Crystal  Space group  Case  Theory  Remark  Result
BCl·H2S  Cmcm  -  ML-r²SCAN  -  ε(0) 4.21
orthorhombic Ca2 O4 V1  Cmce, no. 64  -  ML-r2SCAN+U and HSE06  -  ε(0) 31.8
orthorhombic La1 Li1 S3 Sr1  Pnma, no. 62  temperature: 300  ML-r²SCAN  -  directionally averaged lattice thermal conductivity κl at 300 K for a monoisotopic composition (Peierls–Boltzmann equation, r2SCAN) 2.30 W/mK
monoclinic Ag2 Hf1 Se3 Te1 Zn1  Cm, no. 8  -  ML-HSE  -  predicted Eg 1.70 eV
a-Hf–Ta–La–O (22.7 at.% Hf, 6.3 at.% Ta, 4 at.% La and 67.1 at.% O)  -  -  ML-r2SCAN+rVV10  a learned potential made the glass  elastic modulus (E) 129 GPa
monoclinic Al1 Pd3 Sn2(312) surface  Cm, no. 8  -  ML-r²SCAN  -  E_surf 1.05 J m⁻²
Ba2Ru2Sn2C  C2/m  -  ML-r²SCAN  -  ħω_p 2.83 eV
amorphous Si50Sr40Mg10 oxide  -  -  ML-r2SCAN with HSE06's shift  a learned potential made the glass; this method failed a lab check  predicted band gap energy by the Tauc method 5.97 eV
WSi2 on Ge(111)  -  -  ML-r²SCAN  -  γ_int 1.84 J m⁻²
I4/mcm CuAl2(211) on Pmc21 AlGaN2(010) [wurtzite (10-10)]  -  -  ML-r2SCAN+rVV10  this method failed a lab check  work of separation per unit area 2.36 J m⁻²
Ni3Al gate electrode on amorphous ZrO2  -  -  ML-r²SCAN  a learned potential made the glass  work of separation with slabs frozen at the interface geometry 2.04 J m⁻²
Ti(0001) on LiNbO3(11−20) (lithium niobate structure)  -  -  ML-r2SCAN+rVV10 with HSE06 band edges  -  electron Schottky barrier 0.69 eV
trigonal Cu1 Ge2 Sr1 Zn1  P-3m1, no. 164  -  ML-r²SCAN  -  bulk modulus K 69 GPa
tetragonal lithium aluminum disulfide  I-42d, no. 122  -  ML-r²SCAN  -  high-frequency dielectric constant 4.02
LiAuC2  P-6m2  Li migration by the vacancy mechanism, path: the easiest  ML-r2SCAN on a learned potential's paths  -  migration barrier 0.64 eV
triclinic Al1 Ba2 Mn1 S5  P1, no. 1  -  ML-r²SCAN  -  conduction-band effective mass 3.2 m_0